ML estimates for known or invented materials (not first-principles results).

crystal	space group	method	result
tetragonal Cd$_2$SiAs$_4$	I$\bar{4}$	ML-DFT (r2SCAN)	predicted band gap 0.76 eV
tetragonal BaPd$_4$Tl$_2$(1 0 3) slab	I4/mcm	ML-DFT (r2SCAN)	adsorption energy of S by r2SCAN -1.77 eV